compound & symmetry & system & functional & remark & ionisation energy [eV] \\
\hline
calcium orthoborate & P-1, #2 & (010) surface, from the bulk band edges & ML-HSE06 & - & 6.3 \\
praseodymium metaphosphate & C2221, #20 & (010) surface, from the bulk band edges & ML-HSE06 & 4f levels left out & 11.1 \\